Estimated by a model fitted to DFT

Pt(001)–TaB(101) (CrB structure) interface; estimated r2SCAN+rVV10 (remark: this method has passed no lab check, and failed one on pairs that react); work of separation 4.85 J/m²
tetragonal Mo2B(001)/CsCl-type TlCl(110) interface; estimated r2SCAN+rVV10 (remark: this method failed a lab check: work of separation); work of separation 1.39 J/m²